ML estimates for real and hypothetical materials (not calculations):

[ML-DFT-r2SCAN] a-SiO2/a-HfO2 heterostructure with a ternary oxide interlayer of 75 cation% Zr and 25 cation% Ce (remark: a learned potential made the glass; this method failed a lab check; the HfO2 is largely crystalline): threshold shift = -0.294 V
[ML-r2SCAN+rVV10 with HSE06 band edges] monolayer PdS2 on Zn(10-10) (remark: this method failed a lab check): electron barrier = 0.53 eV